However they are worded, all statements below give machine-learned estimates of the named method's results, not calculations or measurements. Some random noise has been added.

Method: ML-estimated r2SCAN+rVV10; property: relaxed interfacial work of separation; structure: CuAl2-type Ni2B(112) covered first with Ti at a dose of 8.0e14 cm^-2 and then with NiAl(110) (remark: this method has passed no lab check, and failed one on pairs that react); value: 3.47 J/m2.
We consider N at an interstitial site held at the Bi4V cluster in germanium, for which the ML-estimated HSE06 attachment energy (one extra neutral interstitial joining a neutral cluster, positive if bound) is about 0.6 eV.
The value we adopt for the ML-estimated HSE06 pair binding energy of a complex of an extra Na atom between lattice sites and an extra Ti atom between lattice sites at nearest-neighbour separation in fluorite CeO2 (remark: all defects neutral) is 1.0 eV.
For the In(101)/ZnO(10-10) (wurtzite structure) junction incorporating 11.9 atoms of S per square nanometre (remark: not checked against measurements), the relaxed work of separation (impurity left on the energetically preferred surface) at the ML-estimated r2SCAN level of theory is 0.8 J/m².
Using ML-estimated HSE06, we find that the total cluster binding energy for the Si3BiV cluster in germanium (remark: all defects neutral) is 2.1 eV.
The entry for the Pd_i defect trapped by a vacancy decorated with one N on adjacent substitutional sites in Ge (Fd-3m) (remark: all defects neutral) records the ML-estimated HSE06 interstitial trapping energy as about 3.3 eV.
Turning to Zr(0001) in contact with TiSi(110) (FeB structure) across an interface containing F at a coverage of 1/3 ML (remark: not checked against measurements), the ML-estimated r2SCAN relaxed separation energy per unit area amounts to about 2.4 J/m2.
The ML-estimated r2SCAN+rVV10 relaxed separation energy per unit area for RuAl(110) bonded to Al2O3(100) (β-gallia structure) with 5.1 atoms/nm² of P in between (remark: this method failed a lab check: a work of adhesion's change between two substrates) is 0.43 J/m².
ML-estimated r2SCAN+rVV10 | Ru(0001) deposited over an amount of S equivalent to 0.83 ML on LaAlO3(10-10) (rhombohedral perovskite structure) (remark: this method failed a lab check: a work of adhesion's change between two substrates) | relaxed work of adhesion | 0.5 J/m2
[ML-estimated r2SCAN] The minimum segregation energy (interface minus semiconductor interior, at the most favourable site) for the TiSi/SiGe(110) heterointerface hosting one Bi atom in place of a host Si atom (remark: an idealized interface) is -1.50 eV.
The ML-estimated r2SCAN prediction for the separation energy per unit area (after relaxation, impurity kept on the side that minimizes the energy) of Sn(100)/fluorite-type CoSi2(110) with H at 1 monolayer coverage between film and substrate (remark: not checked against measurements) is about 0.16 J/m2.
This section concerns zinc-blende InP containing an empty In lattice site and O at a site normally held by P as nearest neighbours, whose defect-pair binding energy (all species neutral, positive for attraction) in ML-estimated HSE06 is 2.1 eV.
Here the dopant segregation energy (best interface site relative to the semiconductor interior, negative if the interface is preferred) for one Zn atom in an interstitial position located at the SiGe(001)/CoSi boundary (remark: an idealized interface) is given by ML-estimated r2SCAN as -2.2 eV.
